# Output of a DFT surrogate for known or invented materials

Task: estimate the ML-r2SCAN+rVV10 with HSE06 band edges result for the magnesium silicon arsenide (101)/CaPdF<sub>6</sub>(11-20) interface.
Answer: band offset VBM(MgSiAs<sub>2</sub>) − VBM(CaPdF<sub>6</sub>) 3.11 eV

Q: What does ML-r2SCAN+rVV10 with HSE06 band edges give for the strontium metaniobate (101)/lanthanum oxyorthosilicate (10-1) interface?
A: The band offset VBM(SrNb<sub>2</sub>O<sub>6</sub>) − VBM(La<sub>2</sub>SiO<sub>5</sub>) is -0.49 eV.

Q: What does ML-r2SCAN+rVV10 with HSE06 band edges give for the calcium chloride (010)/bismuth oxide (10-1) interface?
A: The band offset VBM(CaCl<sub>2</sub>) − VBM(Bi<sub>2</sub>O<sub>3</sub>) is -1.56 eV.

Q: What does ML-r2SCAN+rVV10 with HSE06 band edges give for the AlGaAs<sub>2</sub>(001) [zincblende (100)]/ScAlN<sub>2</sub>(110) [wurtzite (10-10)] interface?
A: The band offset VBM(AlGaAs<sub>2</sub>) − VBM(ScAlN<sub>2</sub>) is 1.71 eV.

Q: What does ML-r2SCAN+rVV10 with HSE06 band edges give for the thallium chloride (100)/germanium(100) interface?
A: The band offset VBM(TlCl) − VBM(Ge) is -1.71 eV.

Q: What does ML-r2SCAN+rVV10 with HSE06 band edges give for the cubic zirconia(111)/lead telluride (110) interface?
A: The band offset VBM(ZrO<sub>2</sub>) − VBM(PbTe) is -3.08 eV.

Task: estimate the ML-r2SCAN+rVV10 with HSE06 band edges result for I-42m Cu2CdGeSe4(001) on F-43m LiAlSi(110).
Answer: band offset VBM(Cu<sub>2</sub>CdGeSe<sub>4</sub>) − VBM(LiAlSi) -0.58 eV

Task: estimate the ML-r2SCAN+rVV10 with HSE06 band edges result for the gallium phosphide (110)/rhombohedral molybdenum disulfide (0001) interface.
Answer: band offset VBM(GaP) − VBM(MoS<sub>2</sub>) -0.15 eV

Task: estimate the ML-r2SCAN+rVV10 with HSE06 band edges result for the silver aluminum selenide (103)/silver indium selenide (103) interface.
Answer: band offset VBM(AgAlSe<sub>2</sub>) − VBM(AgInSe<sub>2</sub>) -0.40 eV

Q: What does ML-r2SCAN+rVV10 with HSE06 band edges give for the calcium molybdate (112)/neodymium oxide (01-11) interface, fit 2 (remark: 4f levels left out)?
A: The band offset VBM(CaMoO<sub>4</sub>) − VBM(Nd<sub>2</sub>O<sub>3</sub>) is -1.49 eV.

Q: What does ML-r2SCAN+rVV10 with HSE06 band edges give for the Ag<sub>2</sub>SiS<sub>3</sub>(001)/cuprous oxide (110) interface?
A: The band offset VBM(Ag<sub>2</sub>SiS<sub>3</sub>) − VBM(Cu<sub>2</sub>O) is -1.04 eV.

Task: estimate the ML-r2SCAN+rVV10 with HSE06 band edges result for the sodium iodide (100)/lutetium pyrosilicate (010) interface.
Answer: band offset VBM(NaI) − VBM(Lu<sub>2</sub>Si<sub>2</sub>O<sub>7</sub>) 1.51 eV

Q: What does ML-r2SCAN+rVV10 with HSE06 band edges give for the magnesium oxide (100)/ScNiBi(110) interface?
A: The band offset VBM(MgO) − VBM(ScNiBi) is -4.11 eV.

Task: estimate the ML-r2SCAN+rVV10 with HSE06 band edges result for the ZnPtF<sub>6</sub>(01-12)/silicon(100) interface, fit 3.
Answer: band offset VBM(ZnPtF<sub>6</sub>) − VBM(Si) -2.80 eV

Task: estimate the ML-r2SCAN+rVV10 with HSE06 band edges result for the aluminum tetraoxycarbide (010)/copper gallium sulfide (110) interface.
Answer: band offset VBM(Al<sub>4</sub>CO<sub>4</sub>) − VBM(CuGaS<sub>2</sub>) -2.33 eV

Task: estimate the ML-r2SCAN+rVV10 with HSE06 band edges result for the potassium telluride (110)/copper tantalum selenide (110) interface.
Answer: band offset VBM(K<sub>2</sub>Te) − VBM(Cu<sub>3</sub>TaSe<sub>4</sub>) 0.07 eV